Neural-network predictions for real and hypothetical materials (not calculations).

[ML-HSE] Ti2SbTe2 (P63/mmc): estimated VBM–CBM gap = 0.00 eV
[ML-HSE] Cs8Te (I4/m): estimated VBM–CBM gap = 0.00 eV
[ML-HSE] OsBaF4 (Cmcm): estimated VBM–CBM gap = 2.95 eV
[ML-HSE] silver thiocyanate (Pnnm): estimated VBM–CBM gap = 3.70 eV
[ML-HSE] Ru2CoSr3O9 (P-3m1): estimated VBM–CBM gap = 1.80 eV
[ML-HSE] PtFr2H4 (P4/mmm): estimated VBM–CBM gap = 3.50 eV
[ML-HSE] Zn3P2S8 (P-3m1): estimated VBM–CBM gap = 2.90 eV
[ML-HSE] ScTaS4 (C2/m): estimated VBM–CBM gap = 0.77 eV